Surrogate-model predictions

Within ML-estimated r²SCAN+rVV10, orthorhombic V₂C(110) on cubic LaPb₃(110) is found to have a work of separation of 3.2 J/m².
Within ML-estimated r²SCAN+rVV10, P42/mnm RuO2(110) on P63/mmc Lu(0001) is found to have a work of separation of 5.84 J/m².
orthorhombic YSi(010) on cubic Si(110) was studied in ML-estimated r²SCAN+rVV10 (remark: this method failed a lab check: work of separation), where its work of separation equals 2.19 J/m².
Within ML-estimated r²SCAN+rVV10, Ag(111)/olivine-type BeAl₂O₄(100) (remark: this method failed a lab check: a work of adhesion's change between two substrates) is found to have a work of separation of 1.14 J/m².
Within ML-estimated r²SCAN+rVV10, tetragonal Si₃Ge(112) [diamond structure (110)] on tetragonal ZnF₂(100) is found to have a work of separation of 1.55 J/m².
W(110) on ZnF2(100) (rutile structure) was studied in ML-estimated r²SCAN+rVV10 (remark: this method has passed no lab check, and failed one on pairs that react), where its work of separation equals 1.61 J/m².
Within ML-estimated r²SCAN+rVV10, P63/mmc Nb2AlC(0001) on P63/mmc LiO(0001) (remark: this method failed a lab check: work of separation) is found to have a work of separation of 9.42 J/m².
Within ML-estimated r²SCAN+rVV10, cubic PbSe(100) on rhombohedral Sb₂Te₃(0001) is found to have a work of separation of 0.31 J/m².
tetragonal NiF₂(100) on tetragonal Na₄OI₂(001) was studied in ML-estimated r²SCAN+rVV10, where its work of separation equals 0.48 J/m².
Within ML-estimated r²SCAN+rVV10, orthorhombic Ag₃PS₄(100) on triclinic HfZrO₄(101) [baddeleyite (-101)] is found to have a work of separation of 0.81 J/m².
cubic Cs(110) on orthorhombic CsCuO(100) was studied in ML-estimated r²SCAN+rVV10 (remark: this method failed a lab check: work of separation), where its work of separation equals 0.37 J/m².
P63/mmc NiSb(10-10) on Imma BaAg2(121) was studied in ML-estimated r²SCAN+rVV10, where its work of separation equals 1.47 J/m².